Estimates from a network trained on simulations for materials that may not exist (not first-principles results):

When Sn<sub>2</sub>PtRh (P-3m1, #164) is calculated with ML-r2SCAN, the bulk modulus is 141 GPa.
We ran ML-HSE06+D3 on Te<sub>3</sub>O<sub>11</sub>PF (P1, #1) and found that its estimated E<sub>gap</sub> is 3.45 eV.
When Co<sub>3</sub>Ca(02-21) surface (R-3m, #166) is calculated with ML-r2SCAN, the E<sub>surf</sub> is 1.32 J/m^2.
When Y2VO4(NbO4) (I-4m2) is calculated with ML-r2SCAN, the static dielectric constant ε<sub>0</sub> is 11.4.
When AlAs(110) [F-43m]/Ba<sub>2</sub>TiO<sub>4</sub>(10-1) [P2<sub>1</sub>/c] is calculated with ML-r2SCAN+rVV10 (remark: this method failed a lab check), the work of separation (WoS) is 1.46 J/m^2.
When a neutral Te vacancy in LiY3Te4 (I4/mmm) (Te-rich) is calculated with ML-r2SCAN+rVV10, the formation enthalpy is 4.03 eV.
When amorphous Si<sub>0.82</sub>Na<sub>0.11</sub>Al<sub>0.07</sub>O<sub>1.8</sub> is calculated with ML-r2SCAN+rVV10 (remark: a learned potential made the glass), the density ρ is 2.27 g cm⁻³.
We ran ML-r2SCAN on the (10-2) surface of Pt7Se2 (P21/c) and found that its work function is 5.18 eV.
When WTc<sub>3</sub>C<sub>4</sub> (Pm-3m, #221) is calculated with ML-r2SCAN, the shear modulus G is 212 GPa.
We ran ML-r2SCAN on amorphous AlZrO<sub>x</sub>N<sub>y</sub> (Al:Zr = 87:13, O:N = 43:57) (remark: a learned potential made the glass) and found that its static dielectric constant ε<sub>0</sub> is 11.9.
When the (10-10) surface of Sc2B3Co (P63/mmc) is calculated with ML-r2SCAN, the E<sub>surf</sub> is 2.28 J/m^2.
When Sn<sub>5</sub>Ga<sub>5</sub>Tl<sub>6</sub> (I4/mcm, #140) is calculated with ML-r2SCAN, the bulk modulus is 39.5 GPa.
When amorphous Al56Lu44 oxide is calculated with ML-r2SCAN with HSE06's shift (remark: a learned potential made the glass; this method failed a lab check), the estimated E<sub>Tauc</sub> is 5.48 eV.
We ran an ML model of a dielectric-dependent hybrid + spin-orbit coupling on a PbZr<sub>0.75</sub>Ti<sub>0.25</sub>O<sub>3</sub>/Sr<sub>0.5</sub>Pb<sub>0.5</sub>Hf<sub>0.75</sub>Ti<sub>0.25</sub>O<sub>3</sub> heterostructure, strained to SrSnO<sub>3</sub> (001) (remark: this method failed a lab check) and found that its valence band discontinuity ΔE<sub>v</sub> (positive if higher in PbZr<sub>0.75</sub>Ti<sub>0.25</sub>O<sub>3</sub>) is 0.06 eV.
When a dilute Al impurity in platinum (Fm-3m, #225) is calculated with ML-r2SCAN, the dissolution energy from the elemental solute is -2.96 eV.
We ran ML-r2SCAN+rVV10 on HfCs<sub>2</sub>IBr<sub>5</sub> (I4mm, #107) and found that its ΔE<sub>f</sub> is -1.83 eV atom⁻¹.
When Pt<sub>3</sub>Zn<sub>3</sub>Zr<sub>3</sub>Mg<sub>6</sub>Hf<sub>4</sub> (P4mm, #99) is calculated with ML-r2SCAN, the intraband plasma frequency is 3.15 eV.
We ran ML-r2SCAN on the Cs2ZnO2 (114) surface (I4/mmm, tetragonal) (from the bulk band edges) and found that its ionisation energy is 3.07 eV.
When Pt<sub>2</sub>YB (P6<sub>2</sub>22, #180) is calculated with ML-r2SCAN, the ρ(300 K) is 60 uOhm cm.
We ran ML-r2SCAN on amorphous W<sub>0.44</sub>Si<sub>0.21</sub>P<sub>0.35</sub> (remark: a learned potential made the glass) and found that its per-atom formation energy is 0.00 eV atom⁻¹.
We ran ML-HSE06 + spin-orbit coupling on an In<sub>0.1875</sub>Al<sub>0.5625</sub>Ga<sub>0.25</sub>P/Si<sub>0.5</sub>Ge<sub>0.5</sub> heterostructure, strained to Si<sub>0.25</sub>Ge<sub>0.75</sub> (001) (remark: this method failed a lab check) and found that its valence band discontinuity ΔE<sub>v</sub> (positive if higher in In<sub>0.1875</sub>Al<sub>0.5625</sub>Ga<sub>0.25</sub>P) is -0.88 eV.
When Sr3La2Ga18Au12 (I4/mcm) is calculated with ML-r2SCAN, the intraband plasma frequency is 3.32 eV.
We ran ML-r2SCAN+rVV10 with HSE06 band edges on As<sub>Se</sub> in CdAg<sub>2</sub>SiTe<sub>2</sub>Se<sub>2</sub> (C2, #5) (at the allowed chemical potentials that minimize its formation energy) (remark: further charges may be stable) and found that its formation energy with the Fermi level at midgap is 0.71 eV.
We ran ML-r2SCAN on the (0001) surface of CdNiO3 (R-3) and found that its E<sub>surf</sub> is 0.79 J/m^2.